These calculated values have been blurred a little, so none is exact.

For a system consisting of Mg migration by the vacancy mechanism in Al2O3 (C2/m, θ-phase, on Al's site, paired with a vacancy of Al, charge -4), the approximate DFT (r2SCAN) upper bound on the 3D migration barrier is about 4.07 eV.
We report the approximate DFT (r2SCAN) upper bound on the 3D migration barrier for Au diffusing interstitially in ordered zinc-blende In$_{0.5}$Ga$_{0.5}$As (singly positive) as 0.02 eV.
What does approximate DFT (r2SCAN) give for the upper bound on the 3D migration barrier of Fe diffusing interstitially in θ-alumina (triply positive, unpaired electrons: 5)? about 1.7 eV.
Going by approximate DFT (r2SCAN), the upper bound on the 3D migration barrier for Mo diffusing interstitially in rutile germanium dioxide (doubly positive, unpaired electrons: 2) should be 2.2 eV.
The table lists the approximate DFT (r2SCAN) upper bound on the 3D migration barrier for Ni diffusing interstitially in rhombohedral lanthanum aluminate (doubly positive) (remark: At the highest saddle the closed shell isn't the lowest electronic state; If the spin changes on the way, to 2 unpaired electrons, the barrier in r2SCAN could be as low as 2.36 eV; If the spin changes on the way, to 2 unpaired electrons, the barrier in HSE06 could be as low as 2.08 eV) as 3.47 eV.
